| crystal | space group | theory | remark | predicted E_gap [eV] |
|---|---|---|---|---|
| Hg7H6As2O8 | C2 | ML-r2SCAN+rVV10 | - | 1.31 |
| TiSb4PdAu16 | P1 | ML-r2SCAN | - | 0.00 |
| CaMg2Ga3Co3Pt | Pmmm | ML-r2SCAN | - | 0.00 |
| YPaOs | Pnma | ML-r2SCAN | - | 0.00 |
| Mg2Zn3CdSb4 | C2/m | ML-r2SCAN | - | 0.00 |
| Y3SeS2 | R3m | ML-r2SCAN+D4 | - | 0.00 |
| YMg3Ni7Rh | R3m | ML-r2SCAN | - | 0.00 |
| PrY2Zn2Cu3Si | P-1 | ML-r2SCAN | 4f levels left out | 0.00 |
| Ag4BiSb | F-43m | ML-r2SCAN+rVV10 | - | 0.00 |
| SrLa4Ti4O15 | Cm | ML-r2SCAN | - | 2.91 |
| Cu3InTe4 | I-42m | ML-r2SCAN | - | 0.00 |
| YScTiGe4Pt3 | P-4m2 | ML-r2SCAN | - | 0.00 |